Machine-learning estimates, not calculations

compound, space group, case, method, result
rock-salt MgO, -, complex of a Hf_Mg substitution and Sc in place of one Mg atom, ML-predicted HSE06, binding energy (positive if they attract) (Fermi level at the valence band's top) -0.85 eV
alpha-Al2O3, -, Ge occupying one Al site immediately neighbouring Cl on the O sublattice, surrogate HSE06, binding energy associated with Cl_O(-1) + Ge_Al(-1) → Cl_O–Ge_Al(-2) 2.17 eV
cubic BAs, F-43m, single P atom replacing B paired with F at an interstitial site at nearest-neighbour distance, ML-HSE06, binding energy of the complex formed via P_B(+2) + F_i(-1) → P_B–F_i(+1) 1.29 eV
4H-SiC, -, 1NN complex of Cl occupying one Si site with a single S atom replacing C, ML-HSE06, complex binding energy for total charge -1 3.19 eV
diamond cubic silicon, "Fd-3m, cubic", defect pair of a substitutional Ge impurity and the vanadium interstitial, ML-predicted HSE06 hybrid DFT, binding energy (positive if they attract) (Ge_Si(0) + vanadium_i(+2) → Ge_Si–vanadium_i(+2)) 0.01 eV
zinc-blende GaAs, -, germanium atom occupying a gallium site next to a Co_i interstitial, estimated HSE06, pair binding energy (Ge_Ga(+1) + Co_i(+1) → Ge_Ga–Co_i(+2)) -0.41 eV
zinc-blende CdTe, -, La at a Cd site paired with a Ti_Cd substitution, estimated HSE06, binding energy with the Fermi level at the conduction band's bottom 0.16 eV
zinc-blende InP, -, Be_In substitutional defect in the first coordination shell of substitutional B on the In site, surrogate HSE06, complex binding energy with E_F at mid-gap -0.16 eV
zinc-blende SiGe, -, "Ge-site S next to the vanadium interstitial, chemically ordered alloy", ML-estimated HSE06, association energy (isolated defects minus complex) for neutral defects 1.26 eV
C, Fd-3m, Si on C's site next to interstitial N, surrogate HSE06, neutral complex dissociation energy 0.29 eV
wurtzite GaN, P63mc, N_Ga-Ga_i complex, surrogate HSE06, charge-conserving binding energy for N_Ga(0) + Ga_i(+3) → N_Ga–Ga_i(+3) 3.14 eV
α-quartz SiO2, -, Sr_Si-Li_i pair, ML-HSE06, binding energy associated with Sr_Si(-1) + Li_i(+1) → Sr_Si–Li_i(0) 2.01 eV
zinc-blende ZnSe, -, Si_Zn-Fe_i pair, ML-predicted HSE06, pair binding energy for a Fermi level at the conduction band's bottom 0.58 eV
polar orthorhombic HfO2, -, As_O-Li_Hf pair, ML-HSE06, binding energy (positive if they attract) (As_O(+3) + Li_Hf(-2) → As_O–Li_Hf(+1)) 4.62 eV
bixbyite Y2O3, -, arsenic atom occupying an oxygen site paired with a nitrogen interstitial, ML-predicted HSE06, equilibrium binding energy at the conduction band's bottom -0.56 eV